{"formula": "Hf4Al6H30Ru5", "sg": "Fm-3m", "xc": "ML-DFT (r2SCAN)", "11 component of the elastic stiffness tensor in Voigt notation [GPa]": 203}
{"formula": "Ni3Hg3Te2Se4", "sg": "Cmmm", "xc": "ML-r2SCAN+rVV10", "11 component of the elastic stiffness tensor in Voigt notation [GPa]": 80}